Estimated by a model fitted to DFT

Q: What does ML-predicted HSE06 give for the Se_N-V_N pair in wurtzite AlN?
A: The pair binding energy at total charge +3 is -0.6 eV.

Q: What does surrogate HSE06 give for the Bi_Si-F_i complex in 4H-SiC (space group P63mc)?
A: The binding energy (positive if they attract) (Bi_Si(+1) + F_i(+1) → Bi_Si–F_i(+2)) is -0.24 eV.

Task: estimate the surrogate HSE06 result for Be on Ga's site next to Nb on Ga's site in α-GaN (remark: shallow levels aren't counted).
Answer: thermodynamic charge transition level (+1/0) from the valence band 2.56 eV

Task: estimate the surrogate HSE06 result for a nearest-neighbor pair of substitutional Se on the O sublattice and a Mg atom occupying a Hf site in baddeleyite-type HfO2.
Answer: fixed-charge binding energy for Mg_Hf(0) + Se_O(+4) → Mg_Hf–Se_O(+4) 3.99 eV

Q: What does ML-predicted DFT (r2SCAN) give for vanadium interstitial migration in bixbyite Y2O3 (neutral charge state)?
A: The migration barrier is 1.71 eV.

Q: What does ML-estimated HSE06 give for diffusing Au interstitials [-1] in cubic BN?
A: The long-range migration barrier is 2.29 eV.

Q: What does ML-estimated HSE06 give for a complex of a single As atom replacing Ga and Zr at a site normally held by Ga at nearest-neighbour separation in beta-Ga2O3?
A: The fixed-charge binding energy for As_Ga(0) + Zr_Ga(+1) → As_Ga–Zr_Ga(+1) is 0.21 eV.

Task: estimate the estimated HSE06 result for the Ge_Al-Mn_i pair in θ-Al2O3 (remark: shallow levels aren't counted).
Answer: transition level above valence band (+1/0) 4.8 eV

Q: What does ML-HSE06 give for a complex of the Si vacancy and an extra, interstitial N atom in alpha-quartz SiO2 (space group P3221) (remark: shallow levels aren't counted)?
A: The thermodynamic charge transition level (-3/-5) from the valence band is 7.35 eV.

Task: estimate the estimated r2SCAN result for N migration by the interstitial mechanism in YF3 (space group Pnma) (orthorhombic, charge -1).
Answer: migration energy 0.81 eV

Q: What does ML-estimated HSE06 give for Al on Sc's site next to a vacancy of O in bixbyite Sc2O3 (remark: shallow levels aren't counted)?
A: The location of ε(-1/-2) above the valence band edge is 5.53 eV.

Q: What does ML-HSE06 give for a single Zn atom replacing Ge and Al on the Ge sublattice on neighbouring sites in germanium (remark: shallow levels aren't counted)?
A: The distance of the -2/-3 level below the conduction band is 0.23 eV.

Task: estimate the estimated HSE06 result for scandium on the hafnium site next to an oxygen atom at an interstitial site in HfZrO4 (space group Pc) (an ordered alloy) (remark: shallow levels aren't counted).
Answer: +2/+1 thermodynamic level (from VBM) 0.62 eV

Q: What does ML-predicted HSE06 give for the N_O-K_i complex in wurtzite ZnO?
A: The binding energy of the neutral pair is 1.82 eV.

Task: estimate the ML-predicted HSE06 result for carbon at an oxygen site next to interstitial oxygen in monoclinic ZrO2 (space group P21/c).
Answer: binding energy (positive if they attract) (C_O(+2) + O_i(-2) → C_O–O_i(0)) 2.96 eV

Task: estimate the ML-estimated HSE06 result for the Br_O-N_O complex in hexagonal La2O3 (space group P-3m1).
Answer: fixed-charge binding energy (q = 0) 0.31 eV

Q: What does surrogate HSE06 give for a nearest-neighbor pair of an extra, interstitial O atom and substitutional Ge on the Be sublattice in wurtzite BeO (remark: shallow levels aren't counted)?
A: The ε(+2/0) above the valence band maximum is 3.22 eV.

Task: estimate the surrogate HSE06 result for the Cu_In substitutional defect and Sb on the In sublattice side by side in bixbyite In2O3 (space group Ia-3).
Answer: complex binding energy, Cu_In(0) + Sb_In(+2) → Cu_In–Sb_In(+2) 0.27 eV

Q: What does ML-estimated HSE06 give for an extra, interstitial nitrogen atom beside magnesium at a tungsten site in 2H-WSe2 (space group P63/mmc)?
A: The pair binding energy (Mg_W(-2) + N_i(+1) → Mg_W–N_i(-1)) is 2.21 eV.

Task: estimate the estimated HSE06 result for the Al_Mg-Y_Mg pair in rock-salt MgO (remark: shallow levels aren't counted).
Answer: thermodynamic +1/0 level above the valence band 6.18 eV